Estimated by a model fitted to DFT

fcc cobalt(100) on titanium nitride (100) | ML-predicted r2SCAN+rVV10 | interface separation energy: 2.64 J m-2
nickel(111) on niobium monoxide (110) | ML-predicted r2SCAN+rVV10 | interface separation energy: 2.02 J m-2